According to ML-r2SCAN+rVV10 with HSE06 band edges, a hydrogen interstitial in SrSb2F12 [No. 2] (defect formation energy minimized over growth conditions) (remark: further charges may be stable) has a defect formation energy at mid-gap of -0.13 eV.